Estimated by a model fitted to DFT

crystal  symmetry  system  functional  result
zinc-blende GaP  -  complex of Mo in place of one Ga atom and substitutional Si on the Ga sublattice  ML-HSE06  pair binding energy at total charge +2 -0.25 eV
monoclinic ZrO2  P21/c  complex of substitutional B on the Zr site and substitutional Ta on the Zr site at nearest-neighbour separation  ML-HSE06  binding energy (positive if they attract) (B_Zr(-1) + Ta_Zr(+1) → B_Zr–Ta_Zr(0)) 0.45 eV
cubic diamond (C)  -  N_C-Pd_C pair  surrogate HSE06  neutral-state association energy 4 eV
monoclinic HfO2  -  nearest-neighbor pair of an extra, interstitial Fe atom and Nb replacing a Hf atom  surrogate HSE06  binding energy of the pair in charge state +4 -0.56 eV
wurtzite GaN  P63mc  interstitial O beside substitutional S on the N sublattice  ML-estimated HSE06  binding energy of the complex formed via S_N(+1) + O_i(0) → S_N–O_i(+1) -0.02 eV
bulk 2H-MoS2  -  substitutional Se on the S site as a nearest neighbour of substitutional Ba on the Mo site  ML-predicted HSE06  binding energy (positive if they attract) (Ba_Mo(0) + Se_S(0) → Ba_Mo–Se_S(0)) 0.2 eV
α-Al2O3  R-3c  sodium on the aluminum site next to a Li_i interstitial  ML-HSE06  pair binding energy for a Fermi level at the valence band's top -0.05 eV
germanium  -  extra Cu atom between lattice sites paired with the B_Ge substitutional defect at nearest-neighbour distance  estimated HSE06  pair binding energy at total charge 0 0.39 eV
wurtzite AlN  -  interstitial Li atom paired with a single H interstitial at nearest-neighbour distance  ML-HSE06  binding energy, neutral complex from neutral partners 4.19 eV
bixbyite Y2O3  -  Ba on Y's site next to a vacancy of O  estimated HSE06  fixed-charge binding energy (q = -1) 0.23 eV
Hf0.5Zr0.5O2 in hafnia's polar orthorhombic form, with Hf and Zr in alternate (001) planes  -  nearest-neighbor pair of zinc replacing a zirconium atom and beryllium on the hafnium site  ML-predicted HSE06  binding energy (positive if they attract) (between neutral defects) 1.63 eV
cubic BN  -  K_i defect in the first coordination shell of one S atom in place of a host N atom  ML-predicted HSE06  pair binding energy (S_N(+1) + K_i(+1) → S_N–K_i(+2)) -0.99 eV
α-quartz SiO2  -  Cd_Si-Cu_i complex  estimated HSE06  fixed-charge binding energy for Cd_Si(-1) + Cu_i(+1) → Cd_Si–Cu_i(0) 2.52 eV
zinc-blende GaAs  F-43m  Si_As-Li_i complex  ML-predicted HSE06  binding energy for all-neutral constituents 1.72 eV
β-SiC  -  silicon vacancy beside scandium replacing a silicon atom  estimated HSE06  binding energy associated with Sc_Si(-1) + v_Si(0) → Sc_Si–v_Si(-1) 0.28 eV
bixbyite In2O3  Ia-3  As occupying one O site immediately neighbouring the Ca-on-In substitution  surrogate HSE06  binding energy in the neutral charge state 2.06 eV
Si-I  -  selenium at a substitutional site paired with the vanadium interstitial  ML-estimated HSE  E$_{bind}$ (positive means attraction) for Se$_{\mathrm{Si}}^{0}$ + vanadium$_{\mathrm{i}}^{1+}$ -> (Se$_{\mathrm{Si}}$-vanadium$_{\mathrm{i}}$)$^{1+}$ 1.23 eV
α-SnO  -  nearest-neighbor pair of Cu replacing a Sn atom and C replacing an O atom  ML-estimated HSE06  energy gain upon C_O(0) + Cu_Sn(-1) → C_O–Cu_Sn(-1) 0.33 eV
β-Ga2O3  -  La_Ga-C_i pair  estimated HSE06  fixed-charge binding energy for La_Ga(0) + C_i(+1) → La_Ga–C_i(+1) 0.06 eV
bulk 2H-WS2  -  nearest-neighbour pair of one F atom in place of a host S atom and interstitial Li  ML-HSE06  binding energy at E_F = the valence band's top -0.42 eV
crystalline InGaZnO4, with Ga and Zn ordered in rows  -  O occupying one Ga site and Hf occupying one In site side by side  surrogate HSE06  binding energy (positive if they attract) (Fermi level at mid-gap) 0.01 eV
Cu2O  Pn-3m  Lu on Cu's site next to a vacancy of O  ML-estimated HSE06  binding energy for all-neutral constituents 0.33 eV
rhombohedral LaAlO3  -  W on La's site next to a vacancy of Al  ML-estimated HSE06  energy gain upon W_La(+1) + v_Al(-3) → W_La–v_Al(-2) 0.83 eV